{"compound": "non-crystalline Cr13N87 (at.%)", "method": "ML-DFT-r2SCAN", "remark": "a learned potential made the glass", "formation energy [eV/atom]": -0.24}
{"compound": "amorphous Y28Ge3Se69", "method": "ML-r²SCAN+rVV10", "remark": "a learned potential made the glass", "formation energy [eV/atom]": -1.28}